However they are worded, all statements below give machine-learned estimates of the named method's results, not calculations or measurements. Some random noise has been added.

Based on surrogate HSE06, the pairing energy (neutral pair from neutral constituents, energy released on pairing) for the Hf-W pair (Hf_Ga–Wᵢ) in GaSb-I is estimated at 1.42 eV.
Q: What is the surrogate HSE06 sequential binding energy (energy with which the preformed neutral cluster holds one further neutral interstitial) for Si containing Cu at an interstitial site attached to a vacancy whose nearest neighbours include one Al? A: 2.7 eV.
Applied to the ruthenium-tantalum pair (Ruᵢ–Taᵢ) in cubic ZnS, surrogate HSE06 gives the complex binding energy for neutral pair from neutral constituents (positive means attraction) as 2.98 eV.
We consider the vacancy-Al pair (V<sub>Ga</sub>–Al<sub>Ga</sub>) in CuAu-type In<sub>0.5</sub>Ga<sub>0.5</sub>As (chemically ordered alloy), for which the surrogate HSE06 binding energy (positive if they attract) (between neutral defects) is 0.4 eV.
The interface segregation energy (lowest-energy interface site minus semiconductor bulk site) that surrogate r²SCAN assigns to the WC/Si(111) heterointerface hosting Mg on a host lattice site (remark: an idealized interface) is -3.4 eV.
Surrogate r²SCAN | one O atom in an interstitial position at the plane of contact between C49-TiSi2 and SiGe(001) (remark: an idealized interface) | interfacial dopant segregation energy | about -1.3 eV
